Surrogate-model predictions

According to ML-HSE06, selenium replacing an oxygen atom paired with the oxygen vacancy in hexagonal La2O3 has a neutral binding energy of 0.4 eV.
According to ML-HSE06, one Hf atom in place of a host Ga atom next to the Sr_Ga substitutional defect in wurtzite GaN has a binding energy of the 0 complex of 0.54 eV.
At the ML-predicted HSE06 level, substitutional boron on the germanium sublattice next to a P_Ge substitution in zinc-blende SiGe [F-43m] (an ordered alloy) shows a Fermi-level-dependent binding energy at mid-gap of 0.2 eV.
At the ML-HSE06 level, the 1NN complex of one Mg atom in place of a host C atom with the O_i defect in 4H-SiC shows a binding energy associated with Mg_C(-1) + O_i(0) → Mg_C–O_i(-1) of 1.53 eV.
According to surrogate HSE06, Al on Ga's site next to interstitial Li in zinc-blende GaAs has an energy gain upon Al_Ga(0) + Li_i(+1) → Al_Ga–Li_i(+1) of -0.06 eV.
According to ML-estimated HSE06, the nearest-neighbour configuration of substitutional Be on the Hf site and a single Ba atom replacing Hf in monoclinic HfO2 has a fixed-charge binding energy (q = 0) of 2.59 eV.
According to estimated HSE06, Ga at a site normally held by Zn directly beside Y substituting for Zn in wurtzite ZnO has a pair binding energy at total charge +2 of -0.43 eV.
At the ML-predicted HSE06 level, substitutional Si on the Ga site adjacent to B at a site normally held by Ga in In0.5Ga0.5As, with In and Ga in alternate (001) planes (the real alloy is mostly random) shows a charge-conserving binding energy for B_Ga(0) + Si_Ga(+1) → B_Ga–Si_Ga(+1) of -0.05 eV.
At the ML-estimated HSE06 level, a complex of chlorine in place of one sulfur atom and a Li_i interstitial in zinc-blende ZnS [F-43m] shows a binding energy of the complex formed via Cl_S(+1) + Li_i(-1) → Cl_S–Li_i(0) of 0.89 eV.
According to surrogate HSE06, Ge on Al's site next to P on N's site in wurtzite AlN has a pair binding energy at total charge -1 of 0.85 eV.
According to ML-estimated HSE06, N on O's site next to Sr on Al's site in alpha-Al2O3 has a binding energy of the neutral pair of 1.72 eV.
At the surrogate HSE06 level, an extra Li atom between lattice sites next to the F monovacancy in fluorite CaF2 shows a binding energy at E_F = mid-gap of -0.43 eV.
According to ML-predicted HSE06, an extra, interstitial H atom beside an Y atom occupying a Be site in bromellite (BeO) has a binding energy of the +2 complex of -0.4 eV.
At the ML-HSE06 level, the Ca_In-Ti_In complex in bixbyite In2O3 shows a reaction energy gain for Ca_In(-1) + Ti_In(+1) → Ca_In–Ti_In(0) of 0.57 eV.
At the surrogate HSE06 level, Cu substituting for B paired with S replacing a N atom in cubic BN shows a complex binding energy, Cu_B(0) + S_N(+1) → Cu_B–S_N(+1) of 0.86 eV.
According to ML-predicted HSE06, the Cl_O-F_N pair in Si2N2O [Cmc21] has an energy lowering upon pairing, Cl_O(+1) + F_N(+2) → Cl_O–F_N(+3) of -0.98 eV.
According to ML-estimated HSE06, the Te_O substitutional defect in the first coordination shell of one Ti atom in place of a host Mg atom in rock-salt MgO has a pair binding energy at total charge +2 of 0.8 eV.
According to ML-HSE06, the Ti-on-Si substitution with the In_Si substitutional defect as its nearest neighbour in Si-I has an association energy for In_Si(0) + Ti_Si(0) + h⁺ → In_Si–Ti_Si(+1) of 0.5 eV.
According to estimated HSE06, a single Cu interstitial paired with one I atom in place of a host O atom at nearest-neighbour distance in rutile GeO2 has a complex binding energy for total charge +1 of 0.4 eV.
According to estimated HSE06, a complex of Al substituting for Ga and Fe at a site normally held by Ga at nearest-neighbour separation in monoclinic Ga2O3 has a charge-neutral pair binding energy of 0 eV.
According to ML-HSE06, the Mo_W-F_i pair in 2H-WSe2 has a binding energy when E_F lies at the conduction band's bottom of -0.08 eV.
At the surrogate HSE06 level, the first-neighbour pair formed by the F-on-S substitution and Zn occupying one Mo site in molybdenite (MoS2) [P63/mmc] shows an equilibrium binding energy at the conduction band's bottom of 1.18 eV.
At the ML-estimated HSE06 level, one C atom in place of a host Si atom and Ge on the Si sublattice on neighbouring sites in zircon, ZrSiO4 shows a binding energy (positive if they attract) (C_Si(0) + Ge_Si(0) → C_Si–Ge_Si(0)) of 0.16 eV.
According to ML-predicted HSE06, Ga on Zr's site next to W on Zr's site in monoclinic ZrO2 has a binding energy (positive if they attract) (Fermi level at the conduction band's bottom) of 0.01 eV.